Ga7AlP8 (F-43m, cubic), substitutional Cr impurity at the Al site (Cr_Al) by ML-HSE (remark: further charges may be stable) → transition level below conduction band (0/-1) 1.08 eV
HfMo2O8 (C2/c), Zr on Hf's site by ML-r2SCAN with HSE06 band edges (remark: further charges may be stable) → transition level below conduction band (0/-1) 0.33 eV
SrAl4O7 (C2/c), Al vacancy by ML-HSE (remark: further charges may be stable) → transition level below conduction band (0/-1) 4.12 eV
InAl2Sb3 (Cc), Be on In's site by ML-r2SCAN+rVV10 with HSE06 band edges (remark: further charges may be stable) → transition level below conduction band (0/-1) 1.61 eV
Cu2HfTe2Se (C2/m, monoclinic), substitutional P impurity at the Se site (P_Se) by ML-r2SCAN with HSE06 band edges (remark: further charges may be stable) → transition level below conduction band (0/-1) 0.87 eV
Bi2Mg4O9 (P-3c1, trigonal), substitutional Ni impurity at the Mg site (Ni_Mg) by ML-HSE (remark: further charges may be stable) → transition level below conduction band (0/-1) 0.01 eV
kotoite (Mg3(BO3)2), substitutional N impurity at the O site (N_O) by ML-r2SCAN with HSE06 band edges (remark: further charges may be stable) → transition level below conduction band (0/-1) 4.44 eV
SrLaAgTe2S (Cmcm, orthorhombic), Sr vacancy defect (v_Sr) by ML-r2SCAN+rVV10 with HSE06 band edges (remark: further charges may be stable) → transition level below conduction band (0/-1) 1.47 eV
FeP4 (P21/c), Sn on P's site by ML-HSE (remark: further charges may be stable) → transition level below conduction band (0/-1) 1.07 eV
Ba2ZnCu4Hg3Te8 (P-6m2, hexagonal), substitutional N impurity at the Cu site (N_Cu) by ML-r2SCAN+rVV10 with HSE06 band edges (remark: further charges may be stable) → transition level below conduction band (0/-1) 0.31 eV
FeSbO4 (C2/c), Fe vacancy by ML-HSE (remark: further charges may be stable) → transition level below conduction band (0/-1) 1.86 eV
GaN (P42/mnm, tetragonal), substitutional Mn impurity at the Ga site (Mn_Ga) by ML-r2SCAN with HSE06 band edges (remark: further charges may be stable) → transition level below conduction band (0/-1) 1.27 eV
YP5 (P21/m, monoclinic), substitutional Si impurity at the P site (Si_P) by ML-DD-RSH-CAM (remark: further charges may be stable) → transition level below conduction band (0/-1) 0.43 eV
Bi(HSeO3)(SeO3) (Cc), N on O's site by ML-r2SCAN+rVV10 with HSE06 band edges (remark: further charges may be stable) → transition level below conduction band (0/-1) 3.45 eV
ZrSnS3 (Pnma, orthorhombic), substitutional Al impurity at the Sn site (Al_Sn) by ML-DD-RSH-CAM (remark: further charges may be stable) → transition level below conduction band (0/-1) 0.16 eV
Au3NbTe4 (P-43m), Co on Nb's site by ML-r2SCAN+rVV10 with HSE06 band edges (remark: further charges may be stable) → transition level below conduction band (0/-1) 1.33 eV
KCaF3 (Pnma, orthorhombic), substitutional Fe impurity at the Ca site (Fe_Ca) by ML-r2SCAN with HSE06 band edges (remark: further charges may be stable) → transition level below conduction band (0/-1) 1.55 eV
GeAgAlTe3 (P21/m, monoclinic), Al on the Ge site (Al_Ge) by ML-HSE (remark: further charges may be stable) → transition level below conduction band (0/-1) 0.41 eV
C18H32CdN6O8 (C2, monoclinic), substitutional Cl impurity at the O site (Cl_O) by ML-DD-RSH-CAM (remark: further charges may be stable) → transition level below conduction band (0/-1) 2.53 eV
Tl2CuCdScTe4 (R3m), Te on Sc's site by ML-r2SCAN with HSE06 band edges (remark: further charges may be stable) → transition level below conduction band (0/-1) 0.77 eV
MgMoN2 (P63/mmc), Ta on Mo's site by ML-r2SCAN with HSE06 band edges (remark: further charges may be stable) → transition level below conduction band (0/-1) 1.21 eV
HfSe3 (P21/m), P on Se's site by ML-r2SCAN+rVV10 with HSE06 band edges (remark: further charges may be stable) → transition level below conduction band (0/-1) 0.53 eV
Gd2Mg2Ti2Au2O11 (P3m1, trigonal), Au on the Mg site (Au_Mg) by ML-r2SCAN with HSE06 band edges (remark: further charges may be stable) → transition level below conduction band (0/-1) 1.48 eV
HfO2F2 (R-3m, rhombohedral), H at an interstitial site (H_i) by ML-HSE (remark: further charges may be stable) → transition level below conduction band (0/-1) 3.02 eV